Neural-network predictions for real and hypothetical materials.

an ML model of a dielectric-dependent hybrid + spin-orbit coupling run on PbHfO3/Y0.5Bi0.5ScO3 on KNbO3(001) (remark: this method failed a lab check) finished: CBM of Y0.5Bi0.5ScO3 relative to PbHfO3 = 1.3 eV
an ML model of a dielectric-dependent hybrid + spin-orbit coupling run on β-(AlxGa1−x)2O3 (x = 0.625)/β-(AlxGa1−x)2O3 (x = 0.375) heterojunction (substrate: β-AlGaO3(−201)) (remark: this method failed a lab check) finished: CBM of β-Al0.75Ga1.25O3 relative to β-Al1.25Ga0.75O3 = -0.5 eV
an ML model of a dielectric-dependent hybrid + spin-orbit coupling run on β-Al1.25In0.25Ga0.5O3/β-(AlxGa1−x)2O3 (x = 0.375) heterojunction (substrate: β-Al0.5In0.25Ga1.25O3(010)) (remark: this method failed a lab check) finished: CBM of β-Al0.75Ga1.25O3 relative to β-Al1.25In0.25Ga0.5O3 = 0.0 eV
an ML model of a dielectric-dependent hybrid + spin-orbit coupling run on SrHf0.5Sn0.5O3/LaSc0.25In0.75O3 on AgTa0.25Nb0.75O3(001) (remark: this method failed a lab check) finished: CBM of LaSc0.25In0.75O3 relative to SrHf0.5Sn0.5O3 = -0.5 eV
an ML model of a dielectric-dependent hybrid + spin-orbit coupling run on Ba0.5Ca0.5Zr0.75Sn0.25O3/PbHf0.25Ti0.75O3 on Sr0.5Pb0.5TiO3(001) (remark: this method failed a lab check) finished: CBM of PbHf0.25Ti0.75O3 relative to Ba0.5Ca0.5Zr0.75Sn0.25O3 = -2.1 eV
an ML model of a dielectric-dependent hybrid + spin-orbit coupling run on SrGeO3/CaHfxSn1−xO3 (x = 0.5) heterojunction (substrate: PrScO3(001)) (remark: this method failed a lab check) finished: CBM of CaHf0.5Sn0.5O3 relative to SrGeO3 = 3.8 eV
an ML model of a dielectric-dependent hybrid + spin-orbit coupling run on β-AlInxGa1−xO3 (x = 0.25)/β-Al1.25In0.5Ga0.25O3 heterojunction (substrate: β-In0.25Ga1.75O3(010)) (remark: this method failed a lab check) finished: CBM of β-Al1.25In0.5Ga0.25O3 relative to β-AlIn0.25Ga0.75O3 = -0.2 eV
an ML model of a dielectric-dependent hybrid + spin-orbit coupling run on SrZrO3/PbTiO3 on Sr0.5Pb0.5TiO3(001) (remark: this method failed a lab check) finished: CBM of PbTiO3 relative to SrZrO3 = -1.9 eV
an ML model of a dielectric-dependent hybrid + spin-orbit coupling run on KNbO3/PbZrO3 heterojunction (substrate: NdScO3(001)) (remark: this method failed a lab check) finished: CBM of PbZrO3 relative to KNbO3 = 1.2 eV
an ML model of a dielectric-dependent hybrid + spin-orbit coupling run on β-Al0.5In0.25Ga1.25O3/β-AlIn0.25Ga0.75O3 on β-Al1.25Ga0.75O3(010) (remark: this method failed a lab check) finished: CBM of β-AlIn0.25Ga0.75O3 relative to β-Al0.5In0.25Ga1.25O3 = 0.4 eV
an ML model of a dielectric-dependent hybrid + spin-orbit coupling run on CaxPb1−xTiO3 (x = 0.5)/YInO3 heterojunction (substrate: SrSnO3(001)) (remark: this method failed a lab check) finished: CBM of YInO3 relative to Ca0.5Pb0.5TiO3 = 1.4 eV
an ML model of a dielectric-dependent hybrid + spin-orbit coupling run on Ba0.5Pb0.5Sn0.5Ti0.5O3/PbSnO3 heterojunction (substrate: Sr0.5Pb0.5Zr0.5Sn0.5O3(001)) (remark: this method failed a lab check) finished: CBM of PbSnO3 relative to Ba0.5Pb0.5Sn0.5Ti0.5O3 = -0.7 eV
an ML model of a dielectric-dependent hybrid + spin-orbit coupling run on SrHfxTi1−xO3 (x = 0.5)/SrTixGe1−xO3 (x = 0.25) heterojunction (substrate: NaSbO3(001)) (remark: this method failed a lab check) finished: CBM of SrTi0.25Ge0.75O3 relative to SrHf0.5Ti0.5O3 = -0.2 eV
an ML model of a dielectric-dependent hybrid + spin-orbit coupling run on Y0.5Bi0.5InO3/PbZrO3 on SrHfO3(001) (remark: this method failed a lab check) finished: CBM of PbZrO3 relative to Y0.5Bi0.5InO3 = -0.6 eV
an ML model of a dielectric-dependent hybrid + spin-orbit coupling run on CaHfO3/Ba0.5Sr0.5TiO3 on PbTi0.5Ge0.5O3(001) (remark: this method failed a lab check) finished: CBM of Ba0.5Sr0.5TiO3 relative to CaHfO3 = -2.7 eV
an ML model of a dielectric-dependent hybrid + spin-orbit coupling run on BaxSr1−xHfO3 (x = 0.5)/YInO3 heterojunction (substrate: PbZr0.25Sn0.75O3(001)) (remark: this method failed a lab check) finished: CBM of YInO3 relative to Ba0.5Sr0.5HfO3 = -0.8 eV